Surrogate-model predictions for real and hypothetical materials.

ML-r²SCAN and r²SCAN+rVV10 run on C₈H₂₀NiO₈ in P1̄ finished: ε_inf = 2.49
ML-HSE06 run on Ba₃Y₄O₉ in Cm finished: ε_inf = 3.72
ML-HSE06, on the structure from r²SCAN run on Cu₂ZnO₃ in Cmc2₁ finished: HSE06 electronic dielectric constant = 4.86
ML-HSE06 run on Sm2Pt2O7 in P1 finished: ε_inf = 5.92
ML-r2SCAN run on Sr₃LuRhO₆ in R3̄c finished: ε_inf = 4.45
ML-r2SCAN run on Fr2KRbGeO4 in P21/m finished: high-frequency dielectric constant ε_∞ (r2SCAN) = 3.00
ML-HSE06 run on AgTaMoO₆ in R3 finished: ε_inf = 5.36
ML-r²SCAN+U and HSE06 run on BaFePuO₆ in P3̄1c finished: ε_inf = 4.53
ML-r²SCAN and r²SCAN+rVV10 run on Rb₂HgGeTe₄ in I4̄2m finished: ε_inf = 7.43
ML-HSE06 run on Li₁₂Y₂B₃Br₃O₁₈ in P1 finished: ε_inf = 2.77
ML-r²SCANh run on Na2Hg3S4 in Pbca finished: ε_inf = 5.25
ML-PBE0 run on RhLaO₃ in P321 finished: ε_inf = 6.45
ML-r2SCAN run on Sr₃V₆O₁₁ in P3̄m1 finished: high-frequency dielectric constant ε_∞ (r2SCAN) = 7.20
ML-HSE06, on the structure from r²SCAN+U run on RbTiZnF6 in Imma finished: ε_inf = 2.12
ML-r2SCAN run on Er2CuBiSe5 in Pnma finished: ε_inf = 10.2
ML-HSE06 run on BaBiO₂Cl in Cmcm finished: ε_inf = 3.71